These calculated values have been blurred a little, so none is exact.

Based on approximate r²SCAN+rVV10 with HSE06 band edges, the conduction-band offset (top layer minus the bottom layer) for a WTe2/PbI2 heterobilayer is estimated at 0.94 eV.
The approximate r²SCAN+rVV10 with HSE06 band edges result for the conduction-band offset (top layer minus the bottom layer) of a MoTeS/ZrS2 heterobilayer is about 0.18 eV.
Entry for SnS on ZrSeS: approximate r²SCAN+rVV10 with HSE06 band edges conduction-band offset (top layer minus the bottom layer) = 1.3 eV.
The approximate r²SCAN+rVV10 with HSE06 band edges number for the conduction-band offset (top layer minus the bottom layer) of a Mo0.25W0.75S2/SiH heterobilayer is about -1.24 eV.
In the approximate r²SCAN+rVV10 with HSE06 band edges description of a Ca(OH)2/SnS heterobilayer, the conduction-band offset (top layer minus the bottom layer) is 1.54 eV.
The table lists the approximate r²SCAN+rVV10 with HSE06 band edges conduction-band offset (top layer minus the bottom layer) for a WTeSe/PtS2 heterobilayer as about 0.1 eV.
The approximate r²SCAN+rVV10 with HSE06 band edges result for the conduction-band offset (top layer minus the bottom layer) of PtSTe on PtTeSe is 0.62 eV.
